compound  space group  theory  lowest Drude plasma frequency [eV]
Au₂In₂Zn  Pmmn, orthorhombic  ML-r2SCAN  5.91
Au₂Zr  I4/mmm, tetragonal  ML-r2SCAN  2.31